Estimates, from a fitted model

For each compound: ML-estimated band gap [eV]; ML-estimated enthalpy of formation [eV/atom]
Yb3Br3SO6 is 3.27 -2.69
Rb3Sr3Ga3OsS11 is 1.83 -1.44
Mn2GeS2O10 is 4.96 -1.81
Sr2ScSbS6 is 1.58 -1.64
Re3SnSe3S5 is 1.17 -0.53
Ba7Sn5Te15 is 0.98 -1.17
Mn0.9Zn0.1GeN2 is 2.68 -0.41
Ag2Zn3S4 is 2.45 -0.66
Sr4Nb2(Se2O7)3 is 3.80 -2.05
FeS12.74Se0.26 is 2.02 -0.10
TeCl2 is 2.32 -0.51
Cu1.6Ag0.4SiS3 is 2.65 -0.55
Sr1.8Ca0.2NbN3 is 2.41 -1.26
Ge0.8Sn0.2O2 is 4.28 -1.96
Sr2ZrTl2In6S14 is 2.18 -1.11
GaAg1.75Bi5.75Se10.98S0.02 is 0.71 -0.34
Ba2As1.48Bi0.52Se5 is 1.24 -1.15
ZnS0.98O0.02 is 3.52 -1.06
Ba6Sm2Y3Ta3O21 is 4.48 -3.54
Cs2RbBi4Te3Cl9 is 1.67 -1.21
Cs1.9Rb0.1TeBr6 is 2.21 -1.21
ZrTl2CoTe4 is 0.57 -0.53
Pr3Si2S7.85Te0.15I (No. 15) is 2.75 -1.67
Mg0.9Cu0.1O is 3.31 -2.86